Estimated by a model fitted to DFT

I4/m Zr5Te4(110) on P63mc MgTe(11-20) by ML-estimated r2SCAN+rVV10 (remark: this method failed a lab check: work of separation) → work of separation 0.37 J/m²